* MgNbRuAl [F-43m]: ML-r²SCAN vibrational free energy (298 K) 8 meV/atom
* K2Se2O7 [C2, monoclinic]: ML-r²SCAN vibrational free energy (298 K) 23 meV/atom
* HoAgS2 [Pnma, orthorhombic]: ML-r²SCAN vibrational free energy (298 K) -35 meV/atom
* TlHSeO3 [P212121, orthorhombic]: ML-r²SCAN vibrational free energy (298 K) 45 meV/atom